compound	space group	method	result
TaCrSi	P-62m	ML-r²SCAN	elastic constant (C13) 158 GPa
Dy2W3O12	R-3c	ML-r²SCAN	Debye temperature 222 K